| crystal | method | remark | Schottky barrier to the conduction band [eV] |
|---|---|---|---|
| 1L-BiOI contacted by Ti (101̄1) | ML-r2SCAN+rVV10 with HSE06 band edges | this method failed a lab check | -0.7 |